Estimates for ideal, clean interfaces

{"compound": "CoGa(110)/YZn(110) junction", "method": "ML-r²SCAN+rVV10", "work of separation [J/m²]": 2.91}
{"compound": "TiAl3(001)/HfMo2(110) junction", "method": "ML-r²SCAN+rVV10", "work of separation [J/m²]": 4.01}
{"compound": "Nb2GaC(0001)/TiGa3(001) junction", "method": "ML-r²SCAN+rVV10", "work of separation [J/m²]": 4.41}
{"compound": "Bi(01-12)/LaVO4(010) junction", "method": "ML-r²SCAN+rVV10", "remark": "this method failed a lab check: work of separation", "work of separation [J/m²]": 0.26}
{"compound": "HoTl(110)/cubic GaN(110) junction", "method": "ML-r²SCAN+rVV10", "remark": "this method failed a lab check: work of separation", "work of separation [J/m²]": 2.16}
{"compound": "Pt3Sn(111) deposited on RuO2(100)", "method": "ML-r²SCAN+rVV10", "remark": "this method has passed no lab check, and failed one on pairs that react", "work of separation [J/m²]": 1.46}
{"compound": "SrPd5(10-10)/Au(110) junction", "method": "ML-r²SCAN+rVV10", "work of separation [J/m²]": 2.77}
{"compound": "Fm-3m Pt(100) on Cmcm Pd3Te2(021)", "method": "ML-r²SCAN+rVV10", "work of separation [J/m²]": 2.95}